These calculated values have been blurred a little, so none is exact.

Evaluating the binding energy (positive if they attract) (between neutral defects) for Si on Ga's site next to Ti on Ga's site in β-Ga2O3 (C2/m) with approximate HSE06 gives 0.14 eV.
Checked the approximate HSE06 binding energy (positive if they attract) (between neutral defects) for selenium at a substitutional site paired with sulfur at a substitutional site in Si and got 2.5 eV.
Turning to a tantalum-for-molybdenum substitution paired with an oxygen-for-sulfur substitution in molybdenite (MoS$_{2}$) (#194), the approximate HSE06 binding energy (positive if they attract) (between neutral defects) amounts to 0.27 eV.
Method: approximate HSE06; property: binding energy (positive if they attract) (between neutral defects); structure: antimony at a substitutional site paired with indium at a substitutional site in Ge; value: about 0.95 eV.
In the approximate HSE06 description of interstitial lithium paired with a zirconium-for-silicon substitution in low quartz (SiO$_{2}$), the binding energy (positive if they attract) (between neutral defects) is 1.2 eV.
[approximate HSE06] The binding energy (positive if they attract) (between neutral defects) for nitrogen at a substitutional site paired with gallium at a substitutional site in Ge is 1.0 eV.
At the approximate HSE06 level, the binding energy (positive if they attract) (between neutral defects) for interstitial hydrogen paired with a vacant titanium site in anatase TiO$_{2}$ (remark: the host may rearrange around v_Ti–H_i(0); the host may rearrange around v_Ti(0)) is about 1.90 eV.
Evaluating the binding energy (positive if they attract) (between neutral defects) for a silicon-for-boron substitution paired with a carbon-for-nitrogen substitution in h-BN (#194) with approximate HSE06 gives 1.99 eV.
